Surrogate-model predictions

crystal, case, functional, remark, charge-state transition level (−3/−5) referenced to the VBM [eV]
monoclinic HfO2, Lu–vacancy defect pair (Lu_{Hf}–V_{Hf}), ML-hybrid DFT (HSE06), shallow levels aren't counted, 2.39